Surrogate-model predictions

Within ML-r2SCAN+rVV10, hexagonal MoTe2(0001) covered by cubic Rb2S(111) is found to have a work of separation of 0.2 J/m².

cubic Cu(110) covered by cubic HoHg(111) was studied in ML-r2SCAN+rVV10, where its work of separation equals 2.8 J/m².

Within ML-r2SCAN+rVV10, Pm-3n V3Si(100) on I4/mmm OsAl2(001) (remark: this method failed a lab check: work of separation) is found to have a work of separation of 3.9 J/m².

Within ML-r2SCAN+rVV10, orthorhombic Mo2C(010) covered by cubic Ti3InN(110) is found to have a work of separation of 4.9 J/m².

Within ML-r2SCAN+rVV10, orthorhombic Cu2HgSiSe4(010) covered by rhombohedral NaErS2(0001) is found to have a work of separation of 0.3 J/m².

Within ML-r2SCAN+rVV10, cubic Mg2GeO4(111) covered by tetragonal Sn(101) (remark: this method failed a lab check: work of separation) is found to have a work of separation of 1.6 J/m².

Within ML-r2SCAN+rVV10, Pm-3m SrTl(110) on Pnma CsPbBr3(010) (remark: this method failed a lab check: work of separation) is found to have a work of separation of 0.9 J/m².

I4/mcm Pt3Ge(112) on Pnma Sb2Se3(101) was studied in ML-r2SCAN+rVV10 (remark: this method failed a lab check: work of separation), where its work of separation equals 1.2 J/m².